Estimates from a network trained on simulations for materials that may not exist (not calculations):

formula & symmetry & method & effective hole mass [m0] \\
\hline
Cs$_6$InAs$_3$ & P2$_1$/m, monoclinic & ML-r2SCAN+rVV10 & 2.42 \\
FrLiCeO$_3$ & P2$_1$/m, monoclinic & ML-r²SCAN & 4.8 \\
Ba$_3$Ga$_2$(PO$_4$)$_4$ & P2$_1$/c, monoclinic & ML-r²SCAN & 13.9 \\
Rb$_2$NpO$_2$F$_4$ & C2/m, monoclinic & ML-r²SCAN & 48 \\
Cr$_4$O$_2$SeS & Pm, monoclinic & ML-r²SCAN & 2.36 \\
GaAsSe$_2$S$_2$ & P222, orthorhombic & ML-r2SCAN+rVV10 & 1.38 \\
Na$_2$CuBr$_4$ & C2/m, monoclinic & ML-r2SCAN+rVV10 & 3.4 \\
LiClO$_3$ & Pna2$_1$, orthorhombic & ML-r²SCAN & 6.8 \\